Rough figures, taken from calculations and perturbed at random

| Compound | Case | Method | Remark | Result |
|---|---|---|---|---|
| baddeleyite-type hafnia | Mg-vacancy pair (Mg_Hf–V_O) | approximate HSE06 hybrid DFT | the host may rearrange around Mg_Hf–v_O(+2) | Eb for Mg_Hf^{×} + V_O^{••} -> (Mg_Hf-V_O)^{••} (energy released on pairing) 0.36 eV |
| diamond cubic silicon | Ga-Pt pair (Ga_Si–Pt_Si) | approximate HSE06 hybrid DFT | - | Eb for Ga_Si′ + Pt_Si^{••} -> (Ga_Si-Pt_Si)^{•} (energy released on pairing) 0.95 eV |
| w-aluminum nitride | C-Mg pair (C_N–Mg_Al) | approximate HSE06 hybrid DFT | C_N–Mg_Al(+5) can rearrange into a lower defect; C_N–Mg_Al(+5) may not be converged; C_N(+5) may not be converged | Eb for EF at the VBM (energy released on pairing) 2.96 eV |
| monoclinic gallium(III) oxide | Mg-Zn pair (Mg_Ga–Zn_Ga) | approximate HSE06 hybrid DFT | - | Eb for Mg_Ga′ + Zn_Ga^{×} -> (Mg_Ga-Zn_Ga)′ (energy released on pairing) -0.34 eV |
| corundum (aluminum oxide) | C-C pair (C_Al–C_Al) | approximate HSE06 hybrid DFT | - | Eb for C_Al^{•} + C_Al^{•} -> (C_Al-C_Al)^{••} (energy released on pairing) 0.97 eV |